Surrogate-model predictions

crystal  symmetry  system  method  remark  result
3C-SiC  F-43m  Mg on C's site next to O on C's site  surrogate hybrid DFT (HSE06)  shallow levels aren't counted  trap level Et − Ev (+1/0) 0.97 eV
monoclinic O2Zr  -  complex formed by a P substitutional on O and a Sb substitutional on Zr  ML-predicted hybrid DFT (HSE06)  -  binding energy of the complex (energy cost of separating the pair) for Fermi level at the host's own trapped hole's level -1.2 eV